# Neural-network predictions for real and hypothetical materials

With ML-r²SCAN+rVV10, we obtain for CsNaY2S4 [P-6m2, No. 187] a valence-band hole effective mass of 1.31 m_0. Calculations on a H-phase Ti2AlN(0001)/C54 RuAl2(101) stack with ML-r²SCAN+rVV10 (remark: this method failed a lab check) yield a work of separation per unit area of 4.39 J/m2. Calculations on Sr3CoSb2O9 [C2/m, No. 12] with ML-r²SCAN+U yield a formation energy per atom of -2.38 eV/atom. With ML-r²SCAN, we obtain for a Ta3Os gate on a-HfO2 (remark: a learned potential made the glass; this method failed a lab check) an eWF of 3.76 eV. Calculations on the Y_Co + Co_Y antisite pair in orthorhombic perovskite YCoO3 (charge: 0) with ML-r²SCAN yield a formation energy of a close antisite pair of 3.49 eV. Calculations on Na6Tl3Os3SF19 [C2/m, No. 12] with ML-HSE06 yield a clamped-ion dielectric permittivity ε(∞) of 2.56. With ML-r²SCAN, we obtain for the (001) surface of Ba5AlRu2O11 [Pnma] a γ_surf of 0.72 J/m2. Calculations on La2Sn3Ge3S3 [Cmcm, No. 63] with ML-r²SCAN yield a plasma frequency of 3.11 eV. With ML-r²SCAN, we obtain for Ca2Pd3CuAs4 [P-4m2, No. 115] a plasma frequency of 4.02 eV. With ML-r²SCAN+rVV10, we obtain for IrO2(101) with a Na(110) overlayer (remark: this method failed a lab check) an interface separation energy of 2.21 J/m2. With ML-HSE06, we obtain for Na9Ca3TaMo3P5O15 [I-4, No. 82] a predicted band gap of 0.89 eV. Calculations on the (001) surface of Li2S2O6·2H2O [Pnma] (from the bulk band edges) with ML-r²SCAN yield an ionization potential of 7.73 eV. With ML-r²SCAN, we obtain for the (210) surface of MgAu2Ga [Fm-3m] a WF of 4.30 eV. Calculations on In3AsO7 [P2_1/m, No. 11] with ML-r²SCAN yield a valence-band hole effective mass of 4.1 m_0. With ML-r²SCAN+rVV10, we obtain for non-crystalline GeAsTeS (atomic ratio Ge:As:Te:S = 43:25:16:16) (remark: a learned potential made the glass) a Young modulus of 37.4 GPa. With ML-r²SCAN with HSE06's shift, we obtain for non-crystalline Al–Hf–Mg–O (14 at.% Al, 13.2 at.% Hf, 12.8 at.% Mg and 60.1 at.% O) (remark: a learned potential made the glass; this method failed a lab check) a predicted E_Tauc of 5.70 eV. With ML-r²SCAN with hybrid band edges, we obtain for Si covered by a-Ta0.9Hf0.1O2.45 (remark: a learned potential made the glass; this method failed a lab check) a barrier height for electrons going from the semiconductor to the insulator of 0.67 eV. Calculations on FeCrMoO6 [P2_1/c, No. 14] with ML-r²SCAN+U yield a valence-band hole effective mass of 8.1 m_0. With ML-r²SCAN+rVV10, we obtain for La3AlS [Pm, No. 6] a plasma frequency of 1.75 eV. Calculations on La5Gd5O14 [C2/m] with ML-r²SCAN, quasi-harmonic to first order yield a mean linear thermal expansion coefficient at 300 K from r2SCAN of 8.0 ×10⁻⁶ K⁻¹. Calculations on the (110) surface of Y4ClAlSi4 [P4/m] with ML-r²SCAN yield a γ_surf of 1.02 J/m2. Calculations on Ti2NbB2 [C2/c, No. 15] with ML-PBEsol yield a formation energy per atom of -0.69 eV/atom. Calculations on a selenium-on-titanium antisite defect (SeTi) in Ti2Se5 [P2_1/m, No. 11] with ML-HSE06 (remark: further charges may be stable) yield a (+1/0) thermodynamic transition level above the valence band edge of 0.15 eV. With ML-HSE06, we obtain for C5H9N2O8Tm [C2221] (remark: 4f levels left out) a predicted band gap of 6.50 eV.